Estimates, from a fitted model

# ML-estimated elastic constant c11 [GPa]; ML-estimated formation enthalpy per atom [eV/atom]; ML-estimated shear modulus μ [GPa]; ML-estimated average volume per atom [Å³]; ML-estimated incompressibility [gigapascals]
GeCo3 [Pm-3m]: 243 -0.13 67 11.48 189
Mo5SiSn2: 353 -0.13 95 16.20 204
PtAu3: 230 0.02 34.5 16.31 196
Cr5B0.03Ga2.97: 223 -0.10 73 13.22 142
Ge0.9595Sn0.0505Se: 72 -0.28 18.1 23.5 34.3
TaAsO4: 179 -2.32 44.5 13.22 75
BaAgF3: 94 -2.89 17.7 17.26 57
PbMg0.33Nb0.67O3: 152 -2.29 55 13.38 103
TaVRu: 384 -0.31 102 15.04 242
In5GaAs5P: 101 -0.32 31.1 26.6 63
Rb2AgBiBr6: 40.1 -1.22 8.2 35.2 23.4
MoC: 618 -0.19 238 10.25 351
CdCl: 30.7 -0.98 9.8 25.8 23.1
CuICl: 30.6 -0.47 8.5 26.7 20.6
RbHgCl3: 45.0 -1.41 10.3 30.0 26.1
N0.45Se0.55: 19.1 0.55 8.1 20.2 12.9
WS1.94Se0.06: 252 -0.88 42.4 17.86 58
Sr2Ca2RuO6: 166 -2.73 55 13.68 117
CsK3Cr2O8: 49.6 -2.10 12.8 17.83 27.2
Co2S3O12: 103 -1.42 38.5 12.23 50
Ca0.9Eu0.1C: 119 -0.26 30.2 18.37 65
La1.8Rh0.2TeF4: 120 -3.67 29.4 18.30 68
LiSn2: 58 -0.25 16.3 23.5 39.0
SiTi3 [Pm-3n]: 221 -0.51 70 15.80 125
Pb3CoFe2O9: 206 -1.31 49.6 12.15 138
Mg0.03Ne0.97: 3.19 -1.65 2.11 18.01 2.03
Ba4F6O: 90 -3.93 26.0 19.89 58
Zr2Sn0.95Ga0.05: 202 -0.66 63 22.0 110
Ta2NiPdPb3S10: 57 -0.74 22.6 21.3 43.1
Ta6Ni16Si6.8Co0.2 [Fm-3m]: 304 -0.55 93 12.32 223
Ge3Au5: 142 0.01 22.1 17.61 113
Ba2SmTeO6 [Fm-3m]: 244 -2.84 71 15.35 137